ML estimates for possibly hypothetical materials:

With ML-r²SCAN, we obtain for a-Mg–As–Te–Se (19 at.% Mg, 32 at.% As, 36 at.% Te and 13 at.% Se) (remark: a learned potential made the glass) a static dielectric constant of 18.
With ML-r²SCAN, we obtain for a-BaMgSiOx (Ba:Mg:Si = 57:32:11) (remark: a learned potential made the glass) a static dielectric constant of 15.
With ML-r²SCAN, we obtain for amorphous Sr59Si41 oxynitride with 25% N (remark: a learned potential made the glass) a static dielectric constant of 12.
Calculations on amorphous Co80Cr20 oxide with ML-r²SCAN (remark: a learned potential made the glass) yield a static dielectric constant of 14.
With ML-r²SCAN, we obtain for a-Si-Ti-O-N (cation ratio Si:Ti = 77:23, N/(N+O) = 0.7) (remark: a learned potential made the glass) a static dielectric constant of 11.
Calculations on amorphous Ga85K15 oxynitride with 50% N with ML-r²SCAN (remark: a learned potential made the glass) yield a static dielectric constant of 12.
With ML-r²SCAN, we obtain for a-BMgOx (B:Mg = 65:35) (remark: a learned potential made the glass) a static dielectric constant of 5.9.
Calculations on a-Hf–Sb–Te–S (6 at.% Hf, 12 at.% Sb, 74 at.% Te and 8 at.% S) with ML-r²SCAN (remark: a learned potential made the glass) yield a static dielectric constant of 37.